ML-r2SCAN predicts that orthorhombic CaPtGe(210) surface (Pnma, No. 62) has a work function of 3.40 eV. ML-r2SCAN gives one gallium and one nitrogen atom with their lattice sites swapped in tetragonal Ga2AlN3 (I-4m2, No. 119) (charge: 0) an energy to exchange two nearby atoms of 12.72 eV.